Formula & Functional & Free energy of segregation to grain boundaries [eV] \\
\hline
I in Cu at 450 K & ML-r²SCAN & -1.3 \\
Mo host with La solute at T = 600 K & ML-r²SCAN & -2.2 \\
Ni host with Os solute at T = 800 K & ML-r²SCAN & -0.2 \\
Co host with Ge solute at T = 750 K & ML-r²SCAN & -0.3 \\
K in Ir at 500 K & ML-r²SCAN & -2.1 \\
Mo host with Rh solute at T = 800 K & ML-r²SCAN & -1.2 \\
Cu host with Fe solute at T = 800 K & ML-r²SCAN & -0.1 \\
Y in Ru at 500 K & ML-r²SCAN & -1.1 \\
B in Ir at 900 K & ML-r²SCAN & -1.6 \\
W host with Cl solute at T = 400 K & ML-r²SCAN & -2.8 \\
Pt host with Tc solute at T = 600 K & ML-r²SCAN & 0.0 \\
Ni host with Au solute at T = 750 K & ML-r²SCAN & -0.6 \\
Pt host with As solute at T = 550 K & ML-r²SCAN & -0.7 \\
Rh host with Pd solute at T = 800 K & ML-r²SCAN & -0.2 \\
tin in hexagonal close-packed cobalt at 600 K & ML-r²SCAN & -0.6 \\
Ta host with Zn solute at T = 900 K & ML-r²SCAN & -0.8 \\